Surrogate-model predictions

## cubic TiRu(100)/D8m W$_5$Si$_3$(100) junction
ML-predicted r²SCAN+rVV10 results
work of separation: 3.7 J m-2

## cubic GaSb(111)B/cubic CdSe(111)A junction
ML-predicted r²SCAN+rVV10 results
work of separation: 1.39 J m-2